Surrogate-model predictions for real and hypothetical materials (not calculations)

We ran ML-DFT-r2SCAN on CuIr₂Y₃ (#62) and found that its E_form is -0.70 eV/atom.
When CsGaSe₃ (#148) is calculated with ML-r2SCAN+rVV10, the hole effective mass m_h* is 2.08 m_0.
When CsIO₆Sn (#149) is calculated with ML-DFT-r2SCAN, the hole effective mass m_h* is 10.9 m_0.
When BaLaCuSe3 (Pnma) is calculated with ML-r2SCANh, the E_form is -1.94 eV/atom.
When a-Ta–Si–Sc–O–N (15.4 at.% Ta, 9.8 at.% Si, 9.8 at.% Sc, 48.7 at.% O and 16.2 at.% N) is calculated with an ML model of a learned potential, the density is 5.53 g/cm³.
We ran ML-DFT-r2SCAN on FeBP amorphous alloy (atomic ratio Fe:B:P = 79:17:4) (remark: a learned potential made the glass) and found that its density is 7.28 g/cm³.
We ran ML-DFT-HSE06 on Ca₂Cu₇O₂₄P₆ (#2) and found that its predicted bandgap is 3.74 eV.
When a Cr-for-Y substitution (CrY) in Cs₃O₈P₂Y (#4) is calculated with ML-DD-RSH-CAM (remark: further charges may be stable), the transition level ε(+1/0) measured from the VBM is 2.42 eV.
When BaCeGa4O7 (P1) is calculated with ML-r2SCAN+U (remark: without LO-TO splitting), the top zone-centre optical mode is 733 cm-1.
We ran ML-r2SCAN+U+rVV10 on the F₁₄HfMnTi₂ (21-31) surface (#148) and found that its VBM depth below vacuum is 7.98 eV.
When a Bi-for-In substitution (BiIn) in As₃Ga₂In (#9) (at the chemical potential limit most favorable to the defect) is calculated with ML-r2SCAN+rVV10 with HSE06 band edges (remark: further charges may be stable), the E_form (E_F at midgap) is 1.40 eV.
We ran ML-DFT-r2SCAN on the Ga₂Pt₂Y (112) surface (#139) and found that its specific surface energy is 1.17 J/m^2.
When AlFe₅Ga₈Mg₄ (#12) is calculated with ML-DFT-r2SCAN, the E_form is -0.08 eV/atom.
When Pnma NaMgF3(010) on Fm-3m Cu(100) is calculated with ML-r2SCAN+rVV10 (remark: this method failed a lab check), the interface separation energy is 0.80 J/m^2.
We ran ML-DFT-r2SCAN on the GaIn₂₆P₂₇ (110) surface (#216) and found that its VBM depth below vacuum is 5.44 eV.
When a tetragonal tin(110)/monoclinic SrGa₄O₇(110) Schottky contact is calculated with ML-r2SCAN+rVV10 with HSE06 band edges (remark: this method failed a lab check), the Schottky barrier Φ_n is 0.81 eV.